According to ML-DFT-r2SCAN, monoclinic Co9Ga8Bi2 in C2/m, no. 12 has a spontaneous magnetization of 0.027 T.